## RbMgZn₃As₂P in Pmm2
ML-r2SCAN results
DOS effective mass md* of the conduction band: 0.3 m_e

## Li₆Mn₄Ge₃F₂₀ in Amm2
ML-r2SCAN+U shifted to the HSE06 gap results
index of refraction n for 589 nm light: 1.6

## La-Pt-Ga compound LaPt₂Ga₃ in P6/mmm
ML-r2SCAN results
first (lowest) plasmon energy: 14 eV

## V-Mo-Rh compound V₃Mo₂Rh in Cmmm
ML-r2SCAN results
minimum principal-axis bare plasma energy ħω_p,min: 3.8 eV

## HfMo₂ (100)/CuGaSe₂ (101) interface
ML-r2SCAN+rVV10 results
closest atomic contact across the interface: 2.5 Å

## PdCu2Ga2 in Pmmn
ML-r2SCAN results
interband contribution to ε2 at 5 eV: 7.0

## Fm-3m RbCl(100) on R-3m RbHoS2(11-20), fit 2
ML-r2SCAN+rVV10 results
closest atomic contact across the interface: 2.9 Å

## La₂NiTe₆ (lanthanum nickel telluride) in Amm2
ML-r2SCAN results
ε1 at 633 nm: 1

## Y₆Mn₄S₅N₄ in I4̄m2
ML-r2SCAN results
DOS at the Fermi level (SOC included): 0.20 per eV per atom

## Cs4MgHgO4 in Cc
ML-HSE06 results
predicted minimum direct band gap with spin-orbit coupling: 3.4 eV

## InNb₃Te₃ (indium niobium telluride) in P2₁/m
ML-r2SCAN+rVV10 results
DOS at the Fermi level (SOC included): 0.41 per eV per atom

## Y₂ZnAg₃Te (yttrium zinc silver telluride) in Cmmm
ML-r2SCAN results
interband contribution to ε2 at 0.75 eV: 36

## HfZr₂Sc₃Fe₃Ni₃ in Pmma
ML-r2SCAN results
transport spin polarization: 29 %

## K₂P₃ (potassium phosphide) in Fmmm
ML-r2SCAN+rVV10 results
ΔE to next CB: 0.3 eV

## BaMg₄S₅ (barium magnesium sulfide) in Immm
ML-r2SCAN+rVV10 and r2SCAN results
polaron binding energy for holes: 108 meV

## Be₄B₆O₁₂Se in I4̄3m
ML-DD-r2SCANH with spin-orbit coupling results
Eg^dir − Eg (DD-r2SCANH): 0.01 eV

## InCr₅Se₈ (indium chromium selenide) in Cm, selenium on the indium site (Se(In))
ML-r2SCAN with HSE06 band edges results
remark: further charges may be stable
transition level ε(0/−) measured down from the CBM: 0.5 eV

## Ti₃Ge₅As₄ in Pm
ML-r2SCAN results
λ × ρ0: 31 ×10⁻¹⁶ Ω m²

## Y₆Se₅Te in C2/m
ML-r2SCAN results
density ρ: 5.9 g/cm^3

## CsNaPuO₃ (cesium sodium plutonium oxide) in P2₁/m
ML-HSE06 results
predicted Eg (direct): 2.7 eV

## Ta-Cr-Mn compound Ta₂CrMn in Fm3̄m
ML-r2SCAN results
L* (CIELAB colour): 79

## MoP (101̄0) on top of AgLaOS (001)
ML-r2SCAN+rVV10 with HSE06 band edges results
remark: this method failed a lab check
Schottky barrier height for holes: 0.5 eV

## Pm-3m YPt3(100) on F-43m AlSb(110)
ML-r2SCAN+rVV10 with HSE06 band edges results
remark: this method failed a lab check
Schottky barrier height for holes: 0.5 eV

## Si₇Pb₂ in P3̄m1
ML-r2SCAN results
predicted energy gap including spin-orbit interaction: 0.0 eV